Task: estimate the ML-PBEsol result for cubic Ta₃Ti₉V₄Pd (Fm-3m).
Answer: shear modulus 32.8 GPa